Machine-learning estimates, not calculations

With estimated r²SCAN+rVV10, we obtain for the VN(100) (Fm$\bar{3}$m)/Ti$_2$O(0001) (P$\bar{3}$m1) interface an interfacial work of separation of 4.29 J m-2.
With estimated r²SCAN+rVV10, we obtain for the W$_2$B(211) (I4/mcm)/Sc$_2$Te$_3$(001) (Fddd) interface (remark: this method failed a lab check: work of separation) an interfacial work of separation of 1.71 J m-2.
With estimated r²SCAN+rVV10, we obtain for R-3c Al6Ge5(10-11) on Pnma LaInO3(110) an interfacial work of separation of 1.82 J m-2.
Calculations on P-3m1 Sm2O2S(0001) on Pm-3m CsHgF3(100) with estimated r²SCAN+rVV10 yield an interfacial work of separation of 1.58 J m-2.